At the ML-r2SCAN+rVV10 level, Tl2InPb9Se12 (P-3m1) shows a shear modulus of 21 GPa.
According to ML-r2SCAN, CaBiN2O4F7 (Fdd2) has a shear modulus of 11 GPa.
According to ML-r2SCAN, Sr3LaFe2V2O12 (P1) has a shear modulus of 85 GPa.
According to ML-r2SCAN, Tm4SnSe3 (I4/mmm) has a shear modulus of 48 GPa.
At the ML-r2SCAN level, Mg32NiTe32 (R3m) shows a shear modulus of 14 GPa.
At the ML-r2SCAN+rVV10 level, Zr2PtI2N4 (P-1) shows a shear modulus of 20 GPa.
At the ML-r2SCAN level, RhIrGa2 (Ibam) shows a shear modulus of 80 GPa.
At the ML-r2SCAN level, La4Rh2Cd5 (P2/m) shows a shear modulus of 18 GPa.
According to ML-r2SCAN, CaYRh2Cu (Imm2) has a shear modulus of 35 GPa.
At the ML-r2SCAN level, Y35Si14Sn3Se18 (I4/mcm) shows a shear modulus of 50 GPa.
According to ML-r2SCAN, Ba12Ru6Ge (Im-3) has a shear modulus of 9 GPa.
At the ML-r2SCAN level, In3GaSn4PdPt3Pb4 (R3m) shows a shear modulus of 23 GPa.
According to ML-r2SCAN, K7Rb7Mg2TeSe22 (Pm) has a shear modulus of 8 GPa.
At the ML-r2SCAN level, O2Ni4GeC3 (P-4m2) shows a shear modulus of 52 GPa.
At the ML-r2SCAN level, Sr3MgIn (Cmcm) shows a shear modulus of 14 GPa.
At the ML-r2SCAN level, Ho4Se2O (Cmmm) shows a shear modulus of 44 GPa.